Output of a DFT surrogate for materials that may not exist (not simulated directly):

Q: What does ML-r2SCAN give for La8TiIr24Ga15 [Cmm2]?
A: The intraband plasma frequency is 2.3 eV.

Task: estimate the ML-r2SCAN result for Hf2TiAl3Ir3Ru3 [Cm, No. 8].
Answer: intraband plasma frequency 1.8 eV

Q: What does ML-r2SCAN give for Nb6CuAs2 [P-62m, No. 189]?
A: The intraband plasma frequency is 2.9 eV.

Q: What does ML-r2SCAN give for LaZr2Al6Fe2 [P6/mmm]?
A: The intraband plasma frequency is 2.4 eV.